# Estimates from a network trained on simulations for materials that may not exist

Within an ML model of a learned potential, amorphous aluminum magnesium silicon oxide (Al$_{0.4}$Mg$_{0.36}$Si$_{0.24}$O$_{1.44}$) is found to have a volumetric mass density of 2.73 g/cm3.